Estimates from a network trained on simulations for materials that may not exist (not calculations).

At the ML-r²SCAN level, CaCoSnP (P4/nmm) shows a lowest plasmon of 15.4 eV. At the ML-r²SCAN level, NiPt3Ag2 (P-3m1) shows a plasmonic quality −ε1/ε2 at 633 nm of 0.70.